Machine-learning estimates, not calculations

ML-estimated r2SCAN+rVV10 predicts that FeSi(110) deposited on PbSe(100) has an interfacial work of separation of 1.15 J/m2.